Q: What does ML-r2SCAN+rVV10 give for Ba3Sr4Ca2As2P4 (space group Cc) (at 300 K)?
A: The 4ph percentage of the scattering rate of heat-carrying modes is 9.

Task: estimate the ML-r2SCAN+U result for CdSc2O4 (space group Fd-3m) (at 300 K).
Answer: 4ph percentage of the scattering rate of heat-carrying modes 4.7

Q: What does ML-r2SCAN+rVV10 give for cubic CsCl (space group No. 221) (at 300 K)?
A: The 4ph percentage of the scattering rate of heat-carrying modes is 20.

Task: estimate the ML-r2SCAN+rVV10 result for orthorhombic Al3Ca2Ba10Ge3As4P3 (space group No. 31) (at 300 K).
Answer: 4ph percentage of the scattering rate of heat-carrying modes 8

Task: estimate the ML-DFT (r2SCAN) result for monoclinic ScLaSi2O7 (space group No. 5) (at 300 K).
Answer: 4ph percentage of the scattering rate of heat-carrying modes 8

Task: estimate the ML-r2SCAN+rVV10 result for orthorhombic ZnBaS2 (space group No. 62) (at 300 K).
Answer: 4ph percentage of the scattering rate of heat-carrying modes 13

Task: estimate the ML-DFT (r2SCAN) result for Ca3NiO4 (space group Pmmm) (at 300 K).
Answer: 4ph percentage of the scattering rate of heat-carrying modes 13

Q: What does ML-DFT (r2SCAN) give for monoclinic LaLiS2 (space group No. 14) (at 300 K)?
A: The 4ph percentage of the scattering rate of heat-carrying modes is 9.